Surrogate-model predictions for real and hypothetical materials:

- orthorhombic BaBeF2H2 [#62]: ML-r2SCAN0 estimated band gap 6.89 eV
- trigonal Al2CMgS2 [#164]: ML-r2SCAN+rVV10 estimated band gap 2.17 eV
- Hf14Zr3Ti7O48 [Cmc21]: ML-TASK estimated band gap 3.83 eV
- trigonal GeCHCl [#156]: ML-r2SCAN meta-GGA estimated band gap 2.62 eV
- orthorhombic Br2Hg5O4 [#72]: ML-TASK estimated band gap 1.12 eV
- triclinic CrMnO5Te [#2]: ML-r2SCAN+U estimated band gap 1.49 eV
- orthorhombic BeCo3Si2 [#19]: ML-r2SCAN meta-GGA estimated band gap 0.00 eV
- rhombohedral BrCaF [#166]: ML-r2SCAN+U+rVV10 estimated band gap 5.17 eV
- orthorhombic Cu3GdMn2O7 [#47]: ML-r2SCAN meta-GGA estimated band gap 0.00 eV
- orthorhombic La3Th5 [#63]: ML-r2SCAN meta-GGA estimated band gap 0.00 eV
- tetragonal Cu3Hf25Ir9Ni [#139]: ML-r2SCAN meta-GGA estimated band gap 0.00 eV
- orthorhombic CsTe2Ti [#38]: ML-r2SCAN+rVV10 estimated band gap 0.47 eV